Estimates, from a fitted model

# ML-estimated Debye characteristic temperature [kelvins]
Y2CoPd2, 240
Ta₀.₆Mo₀.₄N, 550
Tm7Ga2Te2, 220
Sr₂MgAlPO₃, 470
Ba0.765Sr0.085Co4As12, 380
BaSb₃Pt, 220
GaBMo, 560
LuTlNi₄, 270
Pt₃Al₀.₃₃Ga₀.₆₇, 270
LiNiSb, 320
CrSI, 220
TbZnNi4, 360
Cr3O, 500
La0.5Ti0.5Ga3, 330
Gd0.9Y0.1F3, 350
Ba₀.₄₂Ni₄Sb₁₀.₄₁Sn₁.₅₉, 250
ScSeHf, 280
Sr₁₀Bi₁₀Pd₅O₂₉, 270
Ba₀.₂Sr₀.₈Pb₃, 130
SrMn₁.₇₈Cr₀.₂₂BiO₆, 390
Ti₃Fe, 400
Sr2SO, 320
Ho₇Ta₂Te₂, 200
B₆Ni₅, 650